Learned estimates of DFT results for known or invented materials (not calculations).

ML-r2SCAN gives BaSb on amorphous ZrO2 (remark: a learned potential made the glass; this method failed a lab check) an effective workfunction Φ_eff of 3.61 eV. ML-r2SCAN gives Ni2RhPt6 in C2/m, monoclinic an estimated energy band gap of 0.00 eV. ML-r2SCAN+rVV10 gives cubic YPd3(110) on a D0a TaNi3(010) substrate (remark: this method failed a lab check) an interfacial work of separation of 4.30 J/m2. ML-r2SCAN gives Sr8Pd23TaO32 in Imm2, orthorhombic an ωp of 1.50 eV. ML-r2SCAN+rVV10 predicts that tetragonal NbAs(103) on a L12 VRh3(111) substrate (remark: this method failed a lab check) has an interfacial work of separation of 3.51 J/m2. ML-r2SCAN+rVV10 with HSE06 band edges predicts that the Vac_P defect in K3Ag3P2 in R-3m, rhombohedral (at the chemical potential limit most favorable to the defect) (remark: further charges may be stable) has a defect formation energy at mid-gap of 1.28 eV. ML-r2SCAN+rVV10 with HSE06 band edges predicts that the antifluorite Be2C(111)/orthorhombic InS(100) interface has a ΔEv (film relative to the substrate) of 1.96 eV. ML-r2SCAN+rVV10 predicts that W2VS6 in P-1 has an E_form of -0.90 eV/atom. ML-r2SCAN+rVV10 with HSE06 band edges predicts that the TiN(100)/monolayer α-In2Se3 (tetrahedral In down) contact (remark: this method failed a lab check) has a Schottky barrier height for electrons of -0.11 eV. ML-r2SCAN+rVV10 gives Au(001) deposited on ilmenite-type MgTiO3(0001) (remark: this method failed a lab check) an interfacial work of separation of 0.77 J/m2. ML-HSE06 + spin-orbit coupling gives the Si0.5625Ge0.3125Sn0.125/Zn0.9375Mg0.0625S0.1875Se0.8125 interface grown on Ge(110) (remark: this method failed a lab check) a ΔEv (first layer relative to the second layer) of 1.48 eV. ML-r2SCAN with HSE06's shift predicts that a-Hf0.5Sr0.33Al0.17O0.826N0.506 (remark: a learned potential made the glass; this method failed a lab check) has an estimated Tauc bandgap Eg of 3.58 eV.